Estimates for ideal, clean interfaces

I4/mmm NbGa3 (001)/F-43m ZnTe (110) stack by ML-r2SCAN+rVV10 (remark: this method failed a lab check: work of separation) → work of separation 1 J/m²
I4/mcm Zr2Ni(110) on P-3m1 CaO2H2(0001) by ML-r2SCAN+rVV10 (remark: this method failed a lab check: work of separation) → work of separation 1.2 J/m²
Pm-3m SmRh(100) on Fm-3m VN(100) by ML-r2SCAN+rVV10 → work of separation 2.9 J/m²
C2/m Pt3Si (10-1)/Pnma Sb2Se3 (100) stack by ML-r2SCAN+rVV10 (remark: this method failed a lab check: work of separation) → work of separation 1.2 J/m²
P63/mmc RhTe(10-10) on P42/mnm GeO2(110) by ML-r2SCAN+rVV10 (remark: this method failed a lab check: work of separation) → work of separation 0.4 J/m²
Pt(111) on Ca-ended CaTiO3(010) (orthorhombic perovskite structure) by ML-r2SCAN+rVV10 (remark: this method failed a lab check: a work of adhesion's change between two substrates) → work of separation 1.3 J/m²
P4/mmm TaRu(111) on I4/mmm TiGa3(001) by ML-r2SCAN+rVV10 → work of separation 4 J/m²
Fd-3m ScNi2 (100)/P42/mnm SnO2 (100) stack by ML-r2SCAN+rVV10 (remark: this method failed a lab check: work of separation) → work of separation 3.9 J/m²
P63/mmc V2GaC(0001) on Cmcm NiB(110) by ML-r2SCAN+rVV10 → work of separation 4.7 J/m²
Pm-3m KMgH3 (110)/F-43m ZnSe (110) stack by ML-r2SCAN+rVV10 → work of separation 1 J/m²
Pd (111) on KCl (001) (rock salt structure) by ML-r2SCAN+rVV10 (remark: this method failed a lab check: a work of adhesion's change between two substrates) → work of separation 0.5 J/m²
Pb (111) on W-terminated W2B (001) (CuAl2 structure) by ML-r2SCAN+rVV10 (remark: this method has passed no lab check, and failed one on pairs that react) → work of separation 2.6 J/m²
Cmc21 Si2N2O (100)/Fm-3m Ba2MgWO6 (111) stack by ML-r2SCAN+rVV10 → work of separation 1.3 J/m²
Pm-3m CuAu3 (100)/I-43d Y2C3 (100) stack by ML-r2SCAN+rVV10 → work of separation 2.7 J/m²
Fm-3m Al(111) on Pnma Ni2Si(101) by ML-r2SCAN+rVV10 → work of separation 3.2 J/m²
R32 Ni3Se2 (01-12)/Fm-3m TiN (100) stack by ML-r2SCAN+rVV10 → work of separation 0.8 J/m²